Estimates, from a fitted model

# ML-estimated Young's modulus [gigapascals]
C$_{3}$HfTiW: 480
GdAl$_{9}$Tl$_{3}$Fe$_{6}$: 155
MnCr$_{6}$P$_{4}$: 241
Ti0.92Cd0.08: 122
DyY$_{2}$CoO$_{6}$: 196
Ti$_{0.94}$Zr$_{0.06}$Si$_{2}$: 267
Mg$_{2}$Zr$_{2}$Ni$_{4}$Sb$_{5}$: 131
La$_{2}$MnNi$_{9}$: 151
Ti$_{0.11}$Mo$_{0.89}$C: 507
Ti$_{2}$V$_{8}$B$_{9}$N: 477
Ga$_{4}$Au$_{9}$: 80
Er2Fe0.95Co0.05Si2: 161
V₂HoSmO₈: 132
Li2.61Fe0.39N: 95
BaSr₃ON₂: 81
Ga$_{5}$PO$_{10}$: 184